Surrogate-model predictions

## α-Al2O3, nearest-neighbor pair of a Cu_i interstitial and C at an O site
ML-estimated HSE06 results
reaction energy gain for C_O(+2) + Cu_i(+2) → C_O–Cu_i(+4): -0.37 eV